Surrogate-model predictions

Compound; Space group; System; Method; Result
α-quartz SiO2; P3221; B on Si's site next to interstitial C; ML-estimated HSE06; binding energy (positive if they attract) (B_Si(-1) + C_i(+2) → B_Si–C_i(+1)) 4.92 eV
4H-SiC; -; nearest-neighbor Vac_Si–P_Si pair; estimated HSE06; binding energy (positive if they attract) (Fermi level at the valence band's top) 0.03 eV
diamond-cubic Ge; Fd3̄m, no. 227; nearest-neighbor Te_Ge–Ba_Ge pair; ML-estimated HSE06; binding energy (positive if they attract) (between neutral defects) 2.01 eV
alpha-Al₂O₃; R3̄c, no. 167; nearest-neighbor Te_O–Ga_Al pair; surrogate HSE06; binding energy (positive if they attract) (between neutral defects) 0.38 eV
monoclinic HfO2; P21/c; vacancy of Hf next to interstitial Cu; ML-predicted HSE06; binding energy (positive if they attract) (Fermi level at the host's own trapped hole's level) 0.73 eV
β-Ga2O3; C2/m; Hf on Ga's site next to interstitial Li; ML-HSE06; binding energy (positive if they attract) (between neutral defects) -0.39 eV
bixbyite In₂O₃; -; nearest-neighbor Crᵢ–W_In pair; surrogate HSE06; binding energy (positive if they attract) (W_In(+3) + Cr_i(0) → W_In–Cr_i(+3)) 0.44 eV
ordered Hf₀.₅Zr₀.₅O₂; Pc, no. 7; nearest-neighbor Ge_Zr–Al_Zr pair, alloy in an ordered configuration; ML-estimated HSE06; binding energy (positive if they attract) (Al_Zr(-1) + Ge_Zr(0) → Al_Zr–Ge_Zr(-1)) 0.34 eV
hexagonal GaN; -; nearest-neighbor Cᵢ–P_N pair; ML-HSE06; binding energy (positive if they attract) (Fermi level at the valence band's top) 1.08 eV
2H-WS2; P63/mmc; In on W's site next to a vacancy of S; estimated HSE06; binding energy (positive if they attract) (between neutral defects) 0.58 eV
monoclinic ZrO₂; -; nearest-neighbor Vac_Zr–Re_Zr pair; surrogate HSE06; binding energy (positive if they attract) (between neutral defects) 4.67 eV
B4 ZnO; -; nearest-neighbor Vac_O–Ga_O pair; estimated HSE06; binding energy (positive if they attract) (Ga_O(+1) + v_O(0) → Ga_O–v_O(+1)) 1.2 eV